Machine-learning estimates, not calculations

| compound | space group | system | method | remark | result |
|---|---|---|---|---|---|
| monoclinic HfO2 | - | B–vacancy complex (B_Hf–V_O) | ML-predicted HSE06 | shallow levels aren't counted | E(+1/+2) - E_VBM 0.63 eV |
| θ-Al2O3 | #12 | Zn–H complex (Zn_Al–H_i) | ML-predicted HSE06 | - | E_b (Fermi energy at mid-gap, positive = bound) 0.98 eV |
| monoclinic ordered Hf0.5Zr0.5O2 | #7 | N–O complex (N_O–O_i), ordered alloy structure | ML-predicted HSE06 | - | E_b ((N_O-O_i)^••• from N_O^••• + O_i^×, positive = bound) 2.44 eV |
| cubic CdTe | - | I–Na complex (I_Te–Na_Cd) | surrogate HSE06 | - | E_b (neutral defects, positive = bound) 2.13 eV |
| wurtzite AlN | - | diffusion of Al-site Sb via Al vacancies, q=-1 | surrogate r2SCAN | - | migration barrier 2.98 eV |
| hexagonal GaN | - | Fe–Y complex (Fe_Ga–Y_Ga) | ML-predicted HSE06 | - | E_b (neutral defects, positive = bound) 0.07 eV |
| MgO | Fm-3m | Ge on Mg's site next to In on Mg's site | surrogate HSE06 | shallow levels aren't counted | E(+1/+3) - E_VBM 3.82 eV |
| 4H-SiC | - | diffusion of C-site Mg via C vacancies, q=+2 | ML-HSE06 | - | migration barrier 4.78 eV |
| diamond-cubic Ge | - | Zn–vacancy complex (Zn_Ge–V_Ge) | ML-estimated HSE06 | - | E_b ((Zn_Ge-V_Ge)′′ from Zn_Ge′′ + V_Ge^×, positive = bound) 0.99 eV |
| cubic Sc2O3 | Ia-3 | Ni on Sc's site next to a vacancy of Sc | ML-predicted HSE06 | - | E_b ((Ni_Sc-V_Sc)′′′′′ from Ni_Sc′′ + V_Sc′′′, positive = bound) -0.96 eV |
| fluorite-type NiSi2 | - | diffusion of Si-site Ti via Si vacancies | ML-estimated r2SCAN | - | migration barrier 1.87 eV |
| monoclinic ZrO2 | - | diffusion of Zr-site Cd via Zr vacancies, q=-6 | ML-estimated r2SCAN | - | migration barrier 2.17 eV |
| β-Ga2O3 | - | vacancy–F complex (V_O–F_i) | ML-HSE06 | - | E_b ((V_O-F_i)^• from V_O^•• + F_i′, positive = bound) 2.14 eV |
| h-BN | P63/mmc | Cu on B's site next to interstitial C | estimated HSE06 | shallow levels aren't counted | E_CBM - E(-2/-1) 1.11 eV |
| wurtzite ZnO | - | diffusion of Zn-site Fe via Zn vacancies, q=-2 | ML-r2SCAN | - | migration barrier 1.02 eV |
| CuAu-I ordered InGaAs2 | P-4m2 | Li on Ga's site next to interstitial O, an ordered alloy | surrogate HSE06 | shallow levels aren't counted | E(-2/-1) - E_VBM 0.38 eV |
| rutile SnO2 | P42/mnm | Mg on Sn's site next to interstitial K | estimated HSE06 | - | E_b ((Mg_Sn-K_i)^• from Mg_Sn^× + K_i^•, positive = bound) 0.72 eV |
| zinc-blende GaAs | F-43m | Nb on Ga's site next to Sn on Ga's site | estimated HSE06 | shallow levels aren't counted | E(+2/+3) - E_VBM 0.11 eV |
| zinc-blende Si0.5Ge0.5 | - | B–Fe complex (B_Ge–Fe_i), ordered alloy structure | ML-predicted HSE06 | - | E_b (neutral defects, positive = bound) 1.03 eV |
| ZB InP | - | C–Sr complex (C_P–Sr_In) | ML-predicted HSE06 | - | E_b (Fermi energy at the conduction band edge, positive = bound) -0.21 eV |
| zinc-blende ZnTe | - | interstitial Mo diffusion, q=+2 | estimated r2SCAN | - | migration barrier 0.99 eV |
| zircon-type ZrSiO4 | - | interstitial Ba diffusion, q=+2 | surrogate r2SCAN | - | migration barrier 0.48 eV |
| alpha-SnO | - | Re on Sn's site next to interstitial H | surrogate HSE06 | - | E_b (Fermi energy at the valence band edge, positive = bound) -0.56 eV |
| α-quartz SiO2 | - | Al–N complex (Al_Si–N_O) | ML-estimated HSE06 | - | E_b ((Al_Si-N_O)^• from Al_Si^× + N_O^•, positive = bound) 1.93 eV |